ML estimates for real and hypothetical materials (not calculations)

ML-r2SCAN with HSE06's shift gives a-Si–B–O–N (20 at.% Si, 19.2 at.% B, 44.3 at.% O and 16.4 at.% N) (remark: a learned potential made the glass; this method failed a lab check) an estimated Tauc gap of 5.5 eV. ML-r2SCAN with HSE06's shift gives a-ZnO-GeO2-TeO2 (molar ratio 62:31:7) (remark: a learned potential made the glass; this method failed a lab check) an estimated Tauc gap of 3.1 eV. ML-r2SCAN with HSE06's shift gives a-Hf20.5La11.6Ti3.2O64.7 (remark: a learned potential made the glass; this method failed a lab check) an estimated Tauc gap of 4.7 eV. ML-r2SCAN with HSE06's shift predicts that amorphous Sn72Ca20Al4Zn4 oxide (remark: a learned potential made the glass; this method failed a lab check) has an estimated Tauc gap of 2.7 eV. ML-r2SCAN with HSE06's shift predicts that a-GaGeAsTe (atomic ratio Ga:Ge:As:Te = 15:9:15:61) (remark: a learned potential made the glass; this method failed a lab check) has an estimated Tauc gap of 0.7 eV. ML-r2SCAN with HSE06's shift gives amorphous Bi87Nb7Zr6 oxide (remark: a learned potential made the glass; this method failed a lab check) an estimated Tauc gap of 3.1 eV. ML-r2SCAN with HSE06's shift predicts that a-AgTeSe (atomic ratio Ag:Te:Se = 20:18:62) (remark: a learned potential made the glass; this method failed a lab check) has an estimated Tauc gap of 0.6 eV. ML-r2SCAN with HSE06's shift gives a-Ti–Zr–O–N (33.8 at.% Ti, 4.6 at.% Zr, 30.8 at.% O and 30.8 at.% N) (remark: a learned potential made the glass; this method failed a lab check) an estimated Tauc gap of 2.9 eV. ML-r2SCAN with HSE06's shift predicts that a-TaBiSbSe (atomic ratio Ta:Bi:Sb:Se = 56:9:5:30) (remark: a learned potential made the glass; this method failed a lab check) has an estimated Tauc gap of 2.2 eV. ML-r2SCAN with HSE06's shift gives a-SnO2-In2O3-Al2O3 (molar ratio 80.2:12:7.8) (remark: a learned potential made the glass; this method failed a lab check) an estimated Tauc gap of 2.4 eV. ML-r2SCAN with HSE06's shift predicts that a-Hf–Al–Y–Sc–O–N (15.7 at.% Hf, 15.7 at.% Al, 4.7 at.% Y, 3.1 at.% Sc, 49.3 at.% O and 11.6 at.% N) (remark: a learned potential made the glass; this method failed a lab check) has an estimated Tauc gap of 4.3 eV. ML-r2SCAN with HSE06's shift gives a-Pb29.9Hf7.8Zr5.6O56.7 (remark: a learned potential made the glass; this method failed a lab check) an estimated Tauc gap of 2.9 eV.